Rough figures, taken from calculations and perturbed at random.

Property: E_seg (relative to bulk Si0.75Ge0.25); system: Tl in place of Ge or Si at the interface of Si0.75Ge0.25 on Si(110) (1.19×10¹⁴ per cm²) (remark: the alloy is an ordered stand-in); approximate r2SCAN value: about 0.07 eV.
The approximate r2SCAN value of the segregation energy from bulk Ge for Se in place of Ge or Si at the interface of Si0.5Ge0.5 on Ge(001) (0.78×10¹⁴ per cm²) (remark: the alloy is an ordered stand-in) is -0.11 eV.
At the approximate r2SCAN level, the E_seg (relative to bulk InP) for the Se-for-As or Se-for-P substitution at the heterointerface of In0.5Ga0.5As on (001)-oriented InP (0.72×10¹⁴ atoms/cm²) is about -0.09 eV.
Within the approximate HSE06 approximation, the E_seg (relative to bulk Si0.75Ge0.25) for N substituting for Ge or Si at the Si/Si0.75Ge0.25(001) interface (1.66×10¹⁴ atoms/cm²) (remark: another sort of site lies lower; the alloy is an ordered stand-in; a nearly equal site gives another shift) takes the value about 0.02 eV.
